Machine-learning estimates, not calculations

Crystal; Symmetry; System; Theory; Remark; Result
baddeleyite-type HfO2; -; Co-Ti pair (Co_i–Ti_Hf); estimated DFT-HSE06; shallow levels aren't counted; transition level ε(+1/0) measured from the VBM 3.42 eV
2H-WSe2; -; Ta-Sr pair (Ta_W–Sr_W); ML-estimated DFT-HSE06; shallow levels aren't counted; transition level ε(+1/0) measured from the VBM 0.08 eV
monoclinic ZrO2; P21/c; Ni-Cd pair (Ni_Zr–Cd_Zr); ML-DFT-HSE06; -; association energy for Cd_Zr[0] + Ni_Zr[0] ⇌ (Cd_Zr-Ni_Zr)[0] (positive if bound) 0.9 eV
SiC; P63mc; diffusion of the Zr_C-V_C complex, 4H, q=0; estimated DFT-r2SCAN; -; migration barrier 5.16 eV
sapphire (Al2O3); -; Ta-Hf pair (Ta_Al–Hf_Al); ML-estimated DFT-HSE06; shallow levels aren't counted; transition level ε(0/-1) measured down from the CBM 1.26 eV
ordered Hf0.5Zr0.5O2; Pc; Mn-Mg pair (Mn_i–Mg_Zr), an ordered alloy; estimated DFT-HSE06; -; association energy for Mg_Zr[-2] + Mn_i[+2] ⇌ (Mg_Zr-Mn_i)[0] (positive if bound) 1.55 eV
2H-AlN; -; Y-S pair (Y_Al–S_N); ML-DFT-HSE06; -; association energy for S_N[0] + Y_Al[0] ⇌ (S_N-Y_Al)[0] (positive if bound) 0.17 eV
2H-WS2; P63/mmc; Cl-Mg pair (Cl_i–Mg_W); ML-DFT-HSE06; -; association energy for Mg_W[-2] + Cl_i[0] ⇌ (Mg_W-Cl_i)[-2] (positive if bound) 1.82 eV
zinc blende Si0.5Ge0.5; F-43m; Co-P pair (Co_i–P_Si), an ordered alloy; estimated DFT-HSE06; -; association energy for n-type limit, EF = Ec (positive if bound) 0.31 eV
Si-I; -; Be-Zn pair (Be_i–Zn_Si); ML-DFT-HSE06; -; association energy for n-type limit, EF = Ec (positive if bound) 1.05 eV
h-BN; -; Ti-Mg pair (Ti_B–Mg_B); estimated DFT-HSE06; shallow levels aren't counted; transition level ε(+1/0) measured from the VBM 1.22 eV
wurtzite GaN; P63mc; Sn-K pair (Sn_Ga–K_Ga); ML-predicted DFT-HSE06; -; association energy for neutral pair from neutral constituents (positive if bound) 2.67 eV
zircon-type HfSiO4; -; vacancy-Al pair (V_Si–Al_Hf); ML-DFT-HSE06; shallow levels aren't counted; transition level ε(+1/0) measured from the VBM 0.71 eV
β-Ga2O3; C2/m; P-Be pair (P_O–Be_Ga); surrogate DFT-HSE06; -; association energy for neutral pair from neutral constituents (positive if bound) 2.17 eV
α-quartz SiO2; P3221; Ge on Si's site next to Zn on Si's site; ML-DFT-HSE06; shallow levels aren't counted; transition level ε(+1/0) measured from the VBM 0.51 eV
beta-Si3N4; -; P-Ag pair (P_Si–Ag_Si); ML-DFT-HSE06; -; association energy for Ag_Si[-3] + P_Si[+1] ⇌ (Ag_Si-P_Si)[-2] (positive if bound) 2.1 eV